Machine-learning estimates, not calculations

formula & theory & remark & result \\
\hline
P63/mmc Ti2InN(0001) on Cmc21 ZrGeTe4(010) & ML-r2SCAN+rVV10 & this method failed a lab check: work of separation & work of separation (WoS) 2.62 J/m² \\
Pnma PbBr$_2$(001)/R$\bar{3}$m Bi$_2$Se$_3$(0001) junction & ML-r2SCAN+rVV10 & - & work of separation (WoS) 0.19 J/m² \\
Cmcm FeAl$_6$(001)/P4/mbm V$_3$B$_2$(100) junction & ML-r2SCAN+rVV10 & - & work of separation (WoS) 4.12 J/m² \\
Pm$\bar{3}$m TbMg(111)/Fd$\bar{3}$m SrPd$_2$(111) junction & ML-r2SCAN+rVV10 & - & work of separation (WoS) 2.51 J/m² \\
F$\bar{4}$3m GaAs(100)/I4/mcm BaTe$_2$(101) junction & ML-r2SCAN+rVV10 & - & work of separation (WoS) 0.92 J/m² \\
Fm$\bar{3}$m Ni(110)/R$\bar{3}$c Ga$_2$O$_3$(01$\bar{1}$2) junction & ML-r2SCAN+rVV10 & this method failed a lab check: work of separation & work of separation (WoS) 1.88 J/m² \\
Ta(110) on top of LaInO$_3$(001) & ML-r2SCAN+rVV10 & this method failed a lab check: a work of adhesion's change between two substrates & interfacial cleavage energy 3.73 J/m² \\
Fm$\bar{3}$m Ca(111)/Fm$\bar{3}$m Ni(110) junction & ML-r2SCAN+rVV10 & - & work of separation (WoS) 3.15 J/m² \\